# Neural-network predictions (not calculations)

Calculations on C11H13NO2 (space group C2, monoclinic) with ML-HSE yield an electronic permittivity of 2.69.
With ML-r²SCAN, we obtain for Fe4Ag3Sn3Mo2 (space group P4/mmm, tetragonal) an estimated band gap of 0.00 eV.
Calculations on CaYPtAl (space group P-1, triclinic) with ML-r²SCAN yield a bulk modulus of 57 GPa.
Calculations on Ge17H19ClTa2O (space group P-1, triclinic) with ML-HSE yield an estimated band gap of 1.73 eV.
Calculations on Li2TlPSe4 (space group I-42m, tetragonal) with ML-r2SCAN+rVV10 yield a bulk modulus of 28.4 GPa.
Calculations on Ba5Nd8Ti4Cu4O26 (space group Pc, monoclinic) (at 300 K) with ML-r2SCAN+U yield an isotopically pure lattice thermal conductivity of 1.47 W/(m K).
Calculations on an Al3Cr/a-ZrO2 gate stack with ML-r²SCAN (remark: a learned potential made the glass; this method failed a lab check) yield an effective work function of 3.63 eV.
Calculations on amorphous W0.58Sn0.42O2.58 with ML-r2SCAN+rVV10 (remark: a learned potential made the glass) yield a density of 5.98 g/cm³.
Calculations on Ca3GeO (space group Pnma, orthorhombic) with ML-r²SCAN (remark: without LO-TO splitting) yield a highest zone-center phonon frequency of 422 cm⁻¹.
With ML-r²SCAN, we obtain for Ta in Al at 700 K a free energy of segregation to grain boundaries of -0.31 eV.
Calculations on ZrTi4Sn3O16 (space group C2/m, monoclinic) with ML-HSE06 + SOC yield a mean electron effective mass of 1.12 electron masses.
Calculations on In2Te2S (space group Cc, monoclinic) with ML-r2SCAN+rVV10 yield a static dielectric constant of 12.0.
With ML-r²SCAN, we obtain for the neutral V_Pd defect in Pd3TeO6 (space group Ia-3, cubic) (Pd-rich) a formation energy of 1.23 eV.
Calculations on rhombohedral double perovskite Ba2BiSbO6 with ML-r2SCANh (remark: without LO-TO splitting) yield a highest zone-center phonon frequency of 693 cm⁻¹.
Calculations on Fd-3m Mg2GeO4(110) on Cmc21 MoP2(111) with ML-r2SCAN+rVV10 (remark: this method failed a lab check) yield a work of separation of 1.79 J/m².
Calculations on the (001) surface of Na2ZnPb (space group Cmcm) with ML-r2SCAN+rVV10 yield a surface energy of 0.49 J/m².
With ML-r²SCAN, we obtain for amorphous Fe0.73B0.14Ge0.13 (remark: a learned potential made the glass) a formation energy of 0.04 eV/atom.
Calculations on amorphous Ta51Se32Sr17 oxynitride with 33% N with ML-HSE (remark: a learned potential made the glass) yield an estimated gap with tail states of 3.23 eV.
Calculations on the (103) facet of Th2Zr2Ir (space group I4/mmm, tetragonal) with ML-r²SCAN yield a surface energy of 1.33 J/m².
Calculations on the (01-12) facet of Y3VSc6 (space group R-3, rhombohedral) with ML-r²SCAN yield an adsorption energy of CH3 by r2SCAN of -0.38 eV.
With ML-r²SCAN, we obtain for Sc4Ge3 (space group I-43d) (remark: without LO-TO splitting) a highest zone-center phonon frequency of 267 cm⁻¹.
Calculations on zinc orthostannate (space group Imma, orthorhombic) with ML-HSE yield an electronic permittivity of 3.80.
Calculations on the Li_Sr defect in Sr2ZrO4 (space group Pbam, orthorhombic) with ML-r2SCAN with HSE06 band edges (remark: further charges may be stable) yield a transition level above valence band (0/-1) of 1.00 eV.
Calculations on PbAsP (space group Pm) with ML-r²SCAN (remark: without LO-TO splitting) yield a highest zone-center phonon frequency of 376 cm⁻¹.